Machine-learning estimates, not calculations

According to estimated r2SCAN+rVV10, BAs(111)A/CdF2(111) has a W_sep of 1.9 J/m².
At the estimated r2SCAN+rVV10 level, CuZn(110) in contact with Ta-ended ε-TaN-type TaN(0001) (remark: this method has passed no lab check, and failed one on pairs that react) shows a W_sep of 4.9 J/m².